Neural-network predictions for known or invented materials:

Within ML-r²SCAN+rVV10, monoclinic V₄HfSe₁₀ (Cm) is found to have an E_coh per atom of 4.5 eV per atom.
orthorhombic La₂RhCuGe₂ (Pmc2₁) was studied in ML-DFT-r2SCAN, where its average sound velocity equals 2.4 km/s.
Within ML-r²SCAN+rVV10, NaCl(100) covered by KCuO₂(010) is found to have an interface dipole of -0.7 eV.
tetragonal Sc₂GaNi₃Pd₆ (P4/mmm) was studied in ML-DFT-r2SCAN, where its inverse volume compressibility equals 167 GPa.
monoclinic SrSc₇Co₇C₁₇ (Cm) was studied in ML-DFT-PBEsol, where its E equals 217 GPa.
Within ML-r²SCAN+rVV10, monoclinic C₁₄F₁₄Cl₂N₂O₄Pt (C2/c) is found to have a predicted direct band gap with SOC of 2.0 eV.
tetragonal TaSeO (I4mm) was studied in ML-DFT-r2SCAN, where its Fermi-level density of states equals 0.43 per eV per atom.
Within ML-DFT-r2SCAN, CoPt5Zn4 (P4/mmm) is found to have an E_coh per atom of 4.4 eV per atom.
K(O2)F2 (P-1) was studied in ML-r²SCAN+rVV10 shifted to the HSE06 gap, where its real part of the complex refractive index at 589 nm equals 1.8.
Within ML-DFT-r2SCAN, Mg4CdTe5 (P3m1) (at 300 K) is found to have a lattice contribution to the thermal conductivity of 5 W/(m·K).
Within ML-r²SCAN+U, monoclinic TaFe₂AuO₆ (P2) is found to have a largest local moment of 3.9 Bohr magnetons.
Within ML-r²SCAN+rVV10, tetragonal ScMn₂NaSe₄ (I-42m) is found to have a θD (from mean phonon frequency) of 289 K.
Sc2PZn3 (R-3m) was studied in ML-DFT-r2SCAN, where its elastic constant C11 equals 188 GPa.
Within ML-DFT-r2SCAN, hexagonal Ga₅Ge₃Bi₂Au (P6₃) is found to have a specific heat capacity at constant volume cV (T = 298 K) of 0.22 J/g·K.
Within ML-DFT-r2SCAN, monoclinic Be₆CdZnGa₄ (Cm) is found to have a Fermi-level density of states of 0.21 per eV per atom.
trigonal RbAgTiF₆ (P312) was studied in ML-DFT-r2SCAN, where its in-plane electron effective mass m*ab equals 22 m_0.
monoclinic MgSe₂O₇ (P2₁/c) was studied in ML-DFT-r2SCAN, where its effective mass of holes in the c direction equals 9 m_0.
The point defect V_K in triclinic RaK₂SnSeS₃ (P1) was studied in ML-DFT-HSE06 (remark: further charges may be stable), where its (0/−1) thermodynamic transition level below the conduction band edge equals 2.5 eV.
monoclinic Sc₂SnS₅ (P2₁/c) was studied in ML-r²SCAN+rVV10, where its magnetic moment equals 0.00 μ_B/atom.
Within ML-DFT-r2SCAN, tetragonal YGa₂In₂ (I4/mmm) is found to have a R(633 nm) of 66 %.
SrBi₂Ta₂O₉(100) covered by AlInN₂(100) [wurtzite (11-20)] was studied in ML-r²SCAN+rVV10, where its shortest interatomic distance across the interface equals 1.8 Å.
LiMg7AlCu7F32 (Cm) was studied in ML-DFT-r2SCAN, where its maximum TSM electromechanical coupling k² equals 0 %.
Within ML-r²SCAN+rVV10, monoclinic Sc₃Ca₂As₄ (C2/m) is found to have an interband ε2 at 0.5 eV of 6.
tetragonal Ni₄Al (I4/m) was studied in ML-DFT-r2SCAN, where its average interband ε₂ between 800 and 2500 nm equals 44.
Within ML-r²SCAN+U, rhombohedral SrY₃Fe₃TiO₁₂ (R3) is found to have a S-wave velocity VS of 3.8 km/s.
glassy PSiAlOx (P:Si:Al = 50:42:8) was studied in ML-r²SCAN with HSE06's shift (remark: a learned potential made the glass; this method failed a lab check), where its RI at 633 nm equals 1.50.
hexagonal MnZn₂Cr₂Sn₇ (P6₃/mcm) was studied in ML-DFT-r2SCAN, where its interband ε2 at 1.25 eV equals 53.
Within ML-DFT-r2SCAN, monoclinic InSi₄Ge₄Bi₂ (C2/m) is found to have an interband ε2 at 1 eV of 13.
Within ML-DFT-r2SCAN, orthorhombic Y₄NiRh₃ (Pmmm) (remark: probably metallic, and in good metals electrons carry most of the heat) is found to have a κ_min of 0.68 W/(m·K).
monoclinic LaZn₆Ge₄ (C2/m) was studied in ML-DFT-r2SCAN, where its R(550 nm) equals 62 %.
Within ML-DFT-HSE06, monoclinic RaZr(PO₄)₂ (C2/m) is found to have a predicted band gap in the presence of spin-orbit coupling of 6.1 eV.
Within ML-r²SCAN+rVV10, zinc-blende TlP(110) covered by Si₂CN₄(100) is found to have an interface dipole of 0.8 eV.